These calculated values have been blurred a little, so none is exact

wurtzite aluminum nitride, vacancy-oxygen pair (V_N–O_N) by approximate hybrid DFT (HSE06) -> (+/0) donor level above the valence band 3.49 eV
wurtzite gallium(III) nitride, fluorine at an interstitial site (F_i) by approximate hybrid DFT (HSE06) (remark: F_i can rearrange into a lower defect) -> (+/−) transition level above the valence band 1.14 eV
diamond-cubic germanium (space group Fd-3m), sulfur-phosphorus pair (S_Ge–P_Ge) by approximate hybrid DFT (HSE06) -> pair binding energy for neutral defects (isolated defects minus complex) 1 eV
cubic diamond (carbon), beryllium-beryllium pair (Be_C–Be_C) by approximate hybrid DFT (HSE06) -> (−/2−) double acceptor level above the valence band 1.95 eV
diamond cubic silicon, zinc-nitrogen pair (Zn_Si–N_Si) by approximate hybrid DFT (HSE06) -> pair binding energy for N_Si^• + Zn_Si′ → (N_Si–Zn_Si)^× (isolated defects minus complex) 2.05 eV
cubic boron arsenide (space group F-43m), vacancy-carbon pair (V_B–C_As) by approximate hybrid DFT (HSE06) -> pair binding energy for C_As′ + V_B′ → (C_As–V_B)′′ (isolated defects minus complex) 0.27 eV
rhombohedral yttrium oxyfluoride, indium hopping between interstitial positions, charge state +3 by approximate DFT (r2SCAN) (remark: r2SCAN's barrier changed by +0.36 eV from the smaller supercell to the larger, so it may not be converged in the cell's size; In r2SCAN the search met a form with two or more host atoms on other elements' sites, 3.2 eV under the path's top; The lowest form's or the saddle's largest moves, in the smaller cell and then in HSE06, add up to over 0.8 Å, so HSE06's value is less sure) -> (0 0 1) in-plane migration barrier 3.79 eV
wurtzite ZnO (space group P63mc), Zn vacancy by approximate hybrid DFT (HSE06) -> acceptor ionization energy (0/−) 0.59 eV